* MgBeSn2Sb4 [I-4, tetragonal], Zn substituting for Be, in the growth that favours it most: ML-r²SCAN+rVV10 with HSE06 band edges (remark: further charges may be stable) formation energy with Fermi level in mid gap -0.03 eV
* Ca3Y2GeS4 [Cm], Ge vacancy, in the growth that favours it most: ML-r²SCAN with HSE06 band edges (remark: further charges may be stable) formation energy with Fermi level in mid gap 0.35 eV
* BaTmCuS3 [Pnma, orthorhombic], Tm self-interstitial, in the growth that favours it most: ML-r²SCAN with HSE06 band edges (remark: further charges may be stable) formation energy with Fermi level in mid gap 3.92 eV
* GaAl4P5 [Imm2, orthorhombic], Cu substituting for Al, in the growth that favours it most: ML-r²SCAN with HSE06 band edges (remark: further charges may be stable) formation energy with Fermi level in mid gap 1.54 eV
* CdAl2Te4 [I-4, tetragonal], Be substituting for Al: an ML model of the study of a defect (r²SCAN+rVV10, against HSE06's band edges, with one trapped carrier's self-interaction removed) (remark: further charges may be stable) defect's formation energy in mid-gap, under the growth that favours it 0.12 eV
* BaBe2Si2O7 [Pmn2_1, orthorhombic], K substituting for Ba, in the growth that favours it most: ML-r²SCAN with HSE06 band edges (remark: further charges may be stable) formation energy with Fermi level in mid gap -0.81 eV
* Ge3Si [P-4m2, tetragonal], As substituting for Si: an ML model of the study of a defect (r²SCAN, against HSE06's band edges) (remark: further charges may be stable) defect's formation energy in mid-gap, under the growth that favours it 0.58 eV
* SrMg3SiN4 [I4_1/a, tetragonal], Ag substituting for Mg, in the growth that favours it most: ML-r²SCAN with HSE06 band edges (remark: further charges may be stable) formation energy with Fermi level in mid gap 2.19 eV
* Sr2GdSbO6 [P2_1/c, monoclinic], vacant Gd site, in the growth that favours it most: ML-r²SCAN with HSE06 band edges (remark: further charges may be stable) formation energy with Fermi level in mid gap 0.74 eV
* InSb [P6_3mc, hexagonal], Co substituting for In: an ML model of the study of a defect (r²SCAN+rVV10, against HSE06's band edges) (remark: further charges may be stable) defect's formation energy in mid-gap, under the growth that favours it 1.48 eV
* Ca2Hf7O16 [R-3], La on Ca's site, in the growth that favours it most: ML-r²SCAN with HSE06 band edges (remark: further charges may be stable) formation energy with Fermi level in mid gap -1.43 eV
* Cu2CdSiTe4 [I-42m], Al on Si's site, in the growth that favours it most: ML-r²SCAN+rVV10 with HSE06 band edges (remark: further charges may be stable) formation energy with Fermi level in mid gap -0.05 eV
* BaAl2O(BO3)2 [R32, rhombohedral], Dy in an interstitial position, in the growth that favours it most: ML-r²SCAN with HSE06 band edges (remark: further charges may be stable) formation energy with Fermi level in mid gap 2.72 eV
* SnO2 [Pbcn, orthorhombic], Cl substituting for O, in the growth that favours it most: ML-r²SCAN with HSE06 band edges (remark: further charges may be stable) formation energy with Fermi level in mid gap 0.94 eV
* MgSc2ZrO6 [R3, rhombohedral], Pm in an interstitial position, in the growth that favours it most: ML-r²SCAN with HSE06 band edges (remark: further charges may be stable) formation energy with Fermi level in mid gap 1.27 eV
* Cu3VTe4 [P-43m, cubic], I substituting for Te, in the growth that favours it most: ML-r²SCAN+rVV10 with HSE06 band edges (remark: further charges may be stable) formation energy with Fermi level in mid gap 1.33 eV
* Sr7Ti(BO3)6 [P2_1/c, monoclinic], Ti antisite on the Sr site, in the growth that favours it most: ML-r²SCAN with HSE06 band edges (remark: further charges may be stable) formation energy with Fermi level in mid gap -0.67 eV
* NaTa3O8 [C2/c, monoclinic], C substituting for O, in the growth that favours it most: ML-r²SCAN with HSE06 band edges (remark: further charges may be stable) formation energy with Fermi level in mid gap 2.43 eV
* CdAl4As4S [R3m, rhombohedral], vacant Al site, in the growth that favours it most: ML-r²SCAN with HSE06 band edges (remark: further charges may be stable) formation energy with Fermi level in mid gap 2.68 eV
* InGaAs2 [I-42d], In on Ga's site, in the growth that favours it most: ML-r²SCAN+rVV10 with HSE06 band edges (remark: further charges may be stable) formation energy with Fermi level in mid gap 0.03 eV
* ZnO [P6_3mc, hexagonal], Nb substituting for O, in the growth that favours it most: ML-r²SCAN with HSE06 band edges (remark: further charges may be stable) formation energy with Fermi level in mid gap 3.13 eV
* LuAsO4 [I4_1/a, tetragonal], O self-interstitial, in the growth that favours it most: ML-r²SCAN with HSE06 band edges (remark: further charges may be stable) formation energy with Fermi level in mid gap 3.69 eV
* HfSnO3 [P2_1/c, monoclinic], Mg substituting for Sn, in the growth that favours it most: ML-r²SCAN with HSE06 band edges (remark: further charges may be stable) formation energy with Fermi level in mid gap 1.06 eV
* CuGaI4 [P-42c, tetragonal], vacant I site, in the growth that favours it most: ML-r²SCAN with HSE06 band edges (remark: further charges may be stable) formation energy with Fermi level in mid gap 1.85 eV
* CaMg(O2)2 [R-3], Hg on Mg's site, in the growth that favours it most: ML-r²SCAN with HSE06 band edges (remark: further charges may be stable) formation energy with Fermi level in mid gap 0.76 eV
* Bi12HfO20 [I23, cubic], N substituting for O, in the growth that favours it most: ML-r²SCAN with HSE06 band edges (remark: further charges may be stable) formation energy with Fermi level in mid gap 2.82 eV
* HfO2 [Pnma, orthorhombic], N substituting for O, in the growth that favours it most: ML-r²SCAN with HSE06 band edges (remark: further charges may be stable) formation energy with Fermi level in mid gap 1.56 eV
* SrLaSbTe [R3m], Sc on La's site, in the growth that favours it most: ML-r²SCAN+rVV10 with HSE06 band edges (remark: further charges may be stable) formation energy with Fermi level in mid gap 0.55 eV
* Hf3Ni4Bi4 [I-42m, tetragonal], Te substituting for Bi, in the growth that favours it most: ML-r²SCAN with HSE06 band edges (remark: further charges may be stable) formation energy with Fermi level in mid gap 0.25 eV
* MgGa2SiN4 [I-42m, tetragonal], Ge substituting for Si, in the growth that favours it most: ML-r²SCAN with HSE06 band edges (remark: further charges may be stable) formation energy with Fermi level in mid gap 0.25 eV
* LiB13C2 [Imma], N on C's site, in the growth that favours it most: ML-r²SCAN with HSE06 band edges (remark: further charges may be stable) formation energy with Fermi level in mid gap 1.60 eV
* IrSbS [Pbca], Br on S's site, in the growth that favours it most: ML-r²SCAN with HSE06 band edges (remark: further charges may be stable) formation energy with Fermi level in mid gap 1.54 eV